orthorhombic BiFr$_{2}$H (space group No. 63) by ML-r2SCAN+rVV10 -> shear modulus 4.6 GPa